glassy iron-aluminum-boron (75 at.% Fe, 9 at.% Al and 16 at.% B) by ML-DFT-r2SCAN (remark: a learned potential made the glass) -> ΔE<sub>f</sub> 0.00 eV atom⁻¹
Ra<sub>2</sub>InPaS<sub>6</sub> (111) in Fm-3m, #225 by ML-DFT-r2SCAN -> surface energy γ 0.61 J m-2
film of crystalline Hf<sub>3</sub>MoN<sub>4</sub> on a-HfO<sub>2</sub> by ML-DFT-r2SCAN (remark: a learned potential made the glass) -> work of separation W<sub>sep</sub> without relaxation 2.45 J m-2
Hg<sub>0.4375</sub>Zn<sub>0.5625</sub>S<sub>0.875</sub>Te<sub>0.125</sub>/In<sub>0.625</sub>Ga<sub>0.375</sub>P heterojunction, (001) orientation, at the in-plane lattice constant of GaSb by ML-HSE06 + SOC (remark: this method failed a lab check) -> conduction-band edge of In<sub>0.625</sub>Ga<sub>0.375</sub>P above that of Hg<sub>0.4375</sub>Zn<sub>0.5625</sub>S<sub>0.875</sub>Te<sub>0.125</sub> 0.37 eV
film of Nb<sub>3</sub>Co on a-HfO<sub>2</sub>, with 2 O/nm² at the interface by ML-DFT-r2SCAN (remark: a learned potential made the glass) -> work of separation W<sub>sep</sub> without relaxation 3.23 J m-2
Cu<sub>3</sub>Au(111)/MoTe<sub>2</sub> monolayer contact by ML-r2SCAN+rVV10 with HSE06 band edges (remark: this method failed a lab check) -> electron Schottky barrier 0.54 eV
monolayer antimonene on Au(100) by ML-r2SCAN+rVV10 -> ideal work of separation (unrelaxed) 1.07 J m-2
ordered CeBr<sub>0.5</sub>Cl<sub>2.5</sub> in Pm, #6 by ML-r2SCAN+U+rVV10 -> predicted energy gap 1.84 eV
Si<sub>31.4</sub>Mg<sub>7.8</sub>O<sub>41.4</sub>N<sub>19.5</sub> glass by ML-DFT-r2SCAN (remark: a learned potential made the glass) -> formation energy E<sub>f</sub> -2.24 eV atom⁻¹
Fe<sub>7</sub>V in Im-3m, #229 by ML-r2SCAN, quasi-harmonic to first order -> α<sub>V</sub>/3 at 300 K (r2SCAN) 10.8 ×10⁻⁶ K⁻¹
CrCu5Sn2 in P2/c by ML-DFT-r2SCAN -> modulus of rigidity 38.0 GPa
amorphous SiO2/HfO2 with an oxide layer of 75% Ti and 25% Sr by ML-DFT-r2SCAN (remark: a learned potential made the glass; this method failed a lab check; the HfO2 is largely crystalline) -> shift in threshold voltage -0.395 V